A fitted model's guesses for materials that may not exist:

With ML-r2SCANh, we obtain for ordered SiAlSe0.5S1.5 (C2, monoclinic) a static dielectric constant of 7.5. With ML-r2SCAN, we obtain for La(BF4)3 (P63/m, hexagonal) a static dielectric constant of 4.97. With ML-r2SCAN, we obtain for BaMgSi2Te6 (P1, triclinic) a static dielectric constant of 13.6. Calculations on SrYInB4O10 (P-1, triclinic) with ML-r2SCAN yield a static dielectric constant of 9.3. With ML-r2SCAN, we obtain for Mg7Si6PoF42 (R-3, rhombohedral) a static dielectric constant of 5.09. With ML-r2SCAN and r2SCAN+rVV10, we obtain for C26H36Al2Cl6N2 (P-1) a static dielectric constant of 3.64. Calculations on Ag2Cr2O7 (P-1, triclinic) with ML-r2SCAN yield a static dielectric constant of 10.6. With ML-r2SCAN, we obtain for BaSr2La6O12 (Fd-3m, cubic) a static dielectric constant of 20.6. With ML-r2SCAN and r2SCAN+rVV10, we obtain for Bi2MnGeS6 (R3) a static dielectric constant of 37.4. With ML-r2SCAN and r2SCAN+rVV10, we obtain for Th2TeSe6 (C2/m, monoclinic) a static dielectric constant of 23.9. Calculations on Cs4LiTl3I6Br4 (P-1, triclinic) with ML-r2SCAN and r2SCAN+rVV10 yield a static dielectric constant of 10.5. Calculations on SrAgP (F-43m) with ML-r2SCAN yield a static dielectric constant of 20.3. Calculations on Mg5ZnN4 (Pmmn) with ML-r2SCAN yield a static dielectric constant of 14.0. With ML-r2SCAN+U and HSE06, we obtain for FeIO4 (P21/c, monoclinic) a static dielectric constant of 14.8. With ML-r2SCAN, we obtain for PbSm2ZrO7 (P-4m2, tetragonal) a static dielectric constant of 25.9. Calculations on Tm2PaNi4SbO12 (R3, rhombohedral) with ML-PBEsol+U yield a static dielectric constant of 15.5.